Surrogate-model predictions

* ScTe(10-13) on top of Ta(110): ML-predicted r2SCAN+rVV10 work of separation 2.5 J m-2
* MoSi2(110) on top of ZrTe3(001): ML-predicted r2SCAN+rVV10 work of separation 1.2 J m-2
* tetragonal PbTiO3(100) on top of Ca2PI(10-14): ML-predicted r2SCAN+rVV10 work of separation 1 J m-2
* Cd(0001) coating on V-ended 211 MAX-type V2AlC(0001): ML-predicted r2SCAN+rVV10 (remark: this method has passed no lab check, and failed one on pairs that react) work of separation 2.6 J m-2
* ScB12(111) on top of Tc(10-10): ML-predicted r2SCAN+rVV10 work of separation 5.9 J m-2
* Ru2B3(10-10) on top of ThSe(100): ML-predicted r2SCAN+rVV10 work of separation 2.8 J m-2
* P6/mmm YCu5(0001) on P63/mmc Hf(0001): ML-predicted r2SCAN+rVV10 work of separation 3.8 J m-2
* P42/mnm TaO2(100) on P63/mmc Be(0001): ML-predicted r2SCAN+rVV10 work of separation 1.7 J m-2
* I41/a SrAu2O4(110) on Immm CsO(011): ML-predicted r2SCAN+rVV10 work of separation 0.7 J m-2
* P-62m TaN(10-10) on P4/mmm PdHg(101): ML-predicted r2SCAN+rVV10 work of separation 2.8 J m-2
* YB4(001) on top of monoclinic HfZrO4(001) [ferroelectric hafnia (100)]: ML-predicted r2SCAN+rVV10 (remark: this method failed a lab check: work of separation) work of separation 2.3 J m-2
* TbAs(100) on top of MoSi2(001): ML-predicted r2SCAN+rVV10 work of separation 1.5 J m-2
* LaRh(010) on top of MoC(10-10): ML-predicted r2SCAN+rVV10 work of separation 3.3 J m-2
* PaIr3(100) on top of YP(100): ML-predicted r2SCAN+rVV10 work of separation 3.9 J m-2
* BaAg5(0001) on top of Mo3Ga(110): ML-predicted r2SCAN+rVV10 work of separation 2.6 J m-2
* Im-3m W(110) on R-3m RbNdSe2(10-11): ML-predicted r2SCAN+rVV10 (remark: this method failed a lab check: work of separation) work of separation 1.2 J m-2
* R-3m Sr2NBr(10-14) on F-43m BeTe(110): ML-predicted r2SCAN+rVV10 work of separation 0.4 J m-2
* V8N(100) on top of Si(100): ML-predicted r2SCAN+rVV10 (remark: this method failed a lab check: work of separation) work of separation 3.8 J m-2
* Pnma Ca2Si(001) on I41/a SrWO4(112): ML-predicted r2SCAN+rVV10 work of separation 1.2 J m-2
* SrO2(001) on top of RuIn3(101): ML-predicted r2SCAN+rVV10 work of separation 1.2 J m-2
* ZrS2(0001) on top of PtO2(010): ML-predicted r2SCAN+rVV10 work of separation 0.3 J m-2
* Cmcm ZrGe2(001) on I4/mmm Tb2O2Te(102): ML-predicted r2SCAN+rVV10 (remark: this method failed a lab check: work of separation) work of separation 1.2 J m-2
* Fd-3m YNi2(110) on Pm-3m NbO(110): ML-predicted r2SCAN+rVV10 work of separation 2.7 J m-2
* NbAs2(001) on top of Lu(0001): ML-predicted r2SCAN+rVV10 work of separation 4.3 J m-2